Estimates for ideal, clean interfaces

compound & method & remark & work of separation [J/m²] \\
\hline
P63/mmc Nb2AlC(0001) on Fd-3m LaNi2(100) & surrogate r2SCAN+rVV10 & - & 3.95 \\
Hf$_{2}$Ge(101) [I4/mcm] on Sc$_{2}$C(0001) [P$\bar{3}$m1] & surrogate r2SCAN+rVV10 & - & 2.42 \\
B$_{6}$As(0001) [R$\bar{3}$m] on ZnO$_{2}$H$_{2}$(001) [P2$_{1}$2$_{1}$2$_{1}$] & surrogate r2SCAN+rVV10 & - & 2.6 \\
Xe(110) [Fm$\bar{3}$m] on SnTe(110) [Fm$\bar{3}$m] & surrogate r2SCAN+rVV10 & - & 0.2 \\
Cu(001)/LiNbO$_{3}$(11$\bar{2}$0) interface & surrogate r2SCAN+rVV10 & this method failed a lab check: a work of adhesion's change between two substrates & 0.91 \\
Ni$_{2}$Si(101) [Pnma] on Ti$_{3}$B$_{4}$(001) [Immm] & surrogate r2SCAN+rVV10 & - & 4.13 \\
C2/m MnPS3(001) on I4/m CsAgO(100) & surrogate r2SCAN+rVV10 & - & 0.22 \\
Pnnm PtGe2(101) on P4/nmm BiOI(001) & surrogate r2SCAN+rVV10 & this method failed a lab check: work of separation & 0.38 \\
P63/mmc SrAgP(10-12) on Pnma PbCl2(001) & surrogate r2SCAN+rVV10 & - & 0.88 \\
Pm-3m SrMg(100) on P4/nmm Ta2Se(001) & surrogate r2SCAN+rVV10 & - & 1.01 \\
Bi$_{2}$Ir$_{2}$O$_{7}$(110) [Fd$\bar{3}$m] on PtCoO$_{2}$(0001) [R$\bar{3}$m] & surrogate r2SCAN+rVV10 & - & 3.9 \\
Fm-3m ThN(100) on I-43m Li3NbO4(100) & surrogate r2SCAN+rVV10 & this method failed a lab check: work of separation & 1.32 \\
MoO$_{3}$(100) [Pnma] on InS(010) [Pnnm] & surrogate r2SCAN+rVV10 & - & 0.38 \\
SrNbO$_{3}$(100) [Pnma] on ThNi$_{2}$(10$\bar{1}$0) [P6/mmm] & surrogate r2SCAN+rVV10 & - & 2.62 \\
MgCl$_{2}$(0001) [P$\bar{3}$m1] on K$_{2}$Te(111) [Fm$\bar{3}$m] & surrogate r2SCAN+rVV10 & - & 0.15 \\
CaMg$_{2}$Sb$_{2}$(0001) [P$\bar{3}$m1] on SiC$_{2}$N$_{4}$(111) [Pn$\bar{3}$m] & surrogate r2SCAN+rVV10 & - & 1.05 \\
P-31c Ti3O(0001) on P3121 Te(10-10) & surrogate r2SCAN+rVV10 & this method failed a lab check: work of separation & 3.15 \\
TaIr$_{3}$(100) [Pm$\bar{3}$m] on ZrAl$_{3}$(001) [I4/mmm] & surrogate r2SCAN+rVV10 & - & 6.78 \\
Fm-3m TiC(100) on P-6m2 TaN(10-10) & surrogate r2SCAN+rVV10 & - & 0.97 \\
BaZnOS(010) [Cmcm] on InP(100) [F$\bar{4}$3m] & surrogate r2SCAN+rVV10 & - & 0.5 \\
Zr$_{5}$Si$_{3}$(10$\bar{1}$0) [P6$_{3}$/mcm] on YSi(001) [Cmcm] & surrogate r2SCAN+rVV10 & - & 2.65 \\
P63/mmc Pm(0001) on Pnma TiB(210) & surrogate r2SCAN+rVV10 & - & 2.81 \\
F-43m InP(100) on Im-3 IrAs3(100) & surrogate r2SCAN+rVV10 & - & 1.93 \\
Mo$_{3}$Si(110) [Pm$\bar{3}$n] on BaZrO$_{3}$(110) [Pm$\bar{3}$m] & surrogate r2SCAN+rVV10 & this method failed a lab check: work of separation & 1.94 \\